Rough figures, taken from calculations and perturbed at random

With approximate HSE06, we obtain for the Be_B-C_As complex in cubic BAs (space group F-43m) a thermodynamic -1/-2 level above the valence band of 0.46 eV.
With approximate HSE06, we obtain for a single Sn atom replacing Ga with Mg at a site normally held by Ga as its nearest neighbour in β-Ga2O3 a (+1/0) level measured from the valence band maximum of 0.53 eV.
Calculations on interstitial As atoms [+1] in Ge (space group Fd-3m) (diamond-cubic) with approximate r2SCAN yield a migration barrier (in all three dimensions) of 0.59 eV.
With approximate HSE06, we obtain for one C atom in an interstitial position in the first coordination shell of the H_i defect in C (space group Fd-3m) a binding energy of the pair in charge state +1 of 3.39 eV.
Calculations on the F_O-V_O pair [+3] in rhombohedral LiTaO3 with approximate HSE06 (remark: The guest and the vacancy have formal charges of one sign, so they may repel, and be kept together only by the definition) yield a rate-limiting migration barrier (in all three dimensions) of 0.68 eV.
Calculations on the nearest-neighbour pair of Sn occupying one In site and one F atom in an interstitial position in bixbyite In2O3 (space group Ia-3) with approximate HSE06 (remark: F_i can rearrange into a lower defect) yield an association energy for Sn_In(+1) + F_i(-1) → Sn_In–F_i(0) of 0.52 eV.
Calculations on interstitial As in charge state +5 in cubic BN with approximate r2SCAN (remark: In r2SCAN a form with the displaced host atom further from the guest, or the host further rearranged, lies up to 1.0 eV below the lowest compact form) yield a rate-limiting migration barrier (in all three dimensions) of 7.23 eV.
With approximate HSE06, we obtain for a complex of Hf in place of one La atom and substitutional N on the O sublattice in hexagonal La2O3 (remark: a level of Hf_La–N_O(-1) may be missing) an energy of the 0/-1 transition above the valence band top of 5.17 eV.
Calculations on interstitial zirconium diffusion in SiGe (space group F-43m) (ordered zinc-blende, charge 0, unpaired electrons: 2) with approximate r2SCAN yield a diffusion barrier (in all three dimensions) of 2.36 eV.
With approximate HSE06, we obtain for the Ta_Hf substitutional defect adjacent to C at a site normally held by O in HfZrO4 (space group Pc) (an ordered alloy) a complex binding energy for total charge -1 of 0.93 eV.
With approximate HSE06, we obtain for N at an interstitial site with the H_i defect as its nearest neighbour in monoclinic HfO2 (remark: H_i–N_i can rearrange into a lower defect; N_i can rearrange into a lower defect) a binding energy of the neutral pair of 3.89 eV.
With approximate HSE06, we obtain for F on O's site next to Zr on Al's site in alpha-Al2O3 (space group R-3c) a binding energy (positive if they attract) (between neutral defects) of 1.14 eV.
With approximate r2SCAN, we obtain for Zr on Ga moving with a neighbouring V_Ga [-2] in GaN (wurtzite) a migration barrier (in all three dimensions) of 2.69 eV.
Calculations on a single F atom replacing O in the first coordination shell of Ti occupying one Zr site in monoclinic ZrO2 with approximate HSE06 yield an energy gain upon F_O(+1) + Ti_Zr(-1) → F_O–Ti_Zr(0) of 0.1 eV.
Calculations on O occupying one C site adjacent to one C atom in place of a host Si atom in 3C-SiC with approximate HSE06 yield a neutral binding energy of 2.12 eV.
Calculations on the Ca_Al-Ge_Al complex in wurtzite AlN (space group P63mc) with approximate HSE06 yield a binding energy (attraction positive) for Ca_Al(-1) + Ge_Al(+1) → Ca_Al–Ge_Al(0) of 1.06 eV.